Estimates from a network trained on simulations (not first-principles results).

Calculations on SrN2S2 (P2_12_12_1) with ML-hybrid DFT (HSE06) yield a predicted band gap of 3.26 eV.
Calculations on the (021) facet of PbCdRbCs (P2_1/m) (from the bulk band edges) with ML-DFT (r2SCAN) yield an ionization energy of 2.01 eV.